Surrogate-model predictions

surrogate r2SCAN predicts that Se(i), q = +2 in GaSb (zinc-blende) has a migration barrier of 1.03 eV.
ML-estimated HSE06 gives sulfur in place of one carbon atom next to an extra, interstitial chromium atom in diamond (remark: shallow levels aren't counted) a thermodynamic charge transition level (-1/-2) from the valence band of 5.28 eV.
estimated HSE06 gives a complex of C at a Hf site and a Mn interstitial in hafnon (HfSiO4) (remark: shallow levels aren't counted) a transition level above valence band (+3/+2) of 1.9 eV.
ML-estimated HSE06 gives Te on O's site next to interstitial F in monoclinic HfO2 [P21/c] a reaction energy gain for Te_O(+2) + F_i(-1) → Te_O–F_i(+1) of 1.93 eV.
surrogate r2SCAN gives Ta_i carrying total charge +1 in GaAs (zinc-blende) a rate-limiting migration barrier of 1.61 eV.
ML-HSE06 gives a nearest-neighbor pair of silicon at a zirconium site and potassium replacing a zirconium atom in HfZrO4 [Pc] (an ordered alloy) (remark: shallow levels aren't counted) a +1/-1 ionization level above the VBM of 1.14 eV.
ML-predicted HSE06 predicts that a nearest-neighbor pair of a Sn_La substitution and Al substituting for La in hexagonal La2O3 [P-3m1] (remark: shallow levels aren't counted) has a charge transition level (+2/+1) below the conduction band minimum of 4.71 eV.
estimated HSE06 gives Ti migration by the interstitial mechanism in BeO [P63mc] (wurtzite, charge +4) a long-range migration barrier of 2.32 eV.
surrogate HSE06 predicts that the Br_F-Ti_Ca pair in fluorite CaF2 has a binding energy (positive if they attract) (Br_F(0) + Ti_Ca(-1) → Br_F–Ti_Ca(-1)) of 1.11 eV.
estimated HSE06 predicts that Li substituting for Si in the first coordination shell of a single Ba atom replacing Si in α-quartz SiO2 (remark: shallow levels aren't counted) has a transition level above valence band (-3/-5) of 5.55 eV.
ML-predicted r2SCAN predicts that the +1 state of interstitially diffusing Fe in SiC (3C) has a diffusion barrier of 2.14 eV.
ML-predicted HSE06 gives the +2 state of diffusing Pt interstitials in AlN (wurtzite) a migration barrier of 1.75 eV.
surrogate HSE06 predicts that P on the Si site beside Ga replacing a Si atom in silicon has a fixed-charge binding energy for Ga_Si(-1) + P_Si(+1) → Ga_Si–P_Si(0) of 0.78 eV.
estimated HSE06 predicts that the nearest-neighbour pair of one Zr atom in place of a host B atom and interstitial Mn in h-BN [P63/mmc] has a binding energy associated with Zr_B(+1) + Mn_i(+1) → Zr_B–Mn_i(+2) of -0.08 eV.
surrogate HSE06 gives one Ta atom in place of a host Ge atom paired with Sb occupying one Ge site at nearest-neighbour distance in rutile GeO2 (remark: shallow levels aren't counted) a +2/0 level relative to the VBM of 3.69 eV.
ML-HSE06 gives beryllium in place of one gallium atom next to substitutional sodium on the gallium sublattice in β-Ga2O3 a binding energy of the 0 complex of 1.1 eV.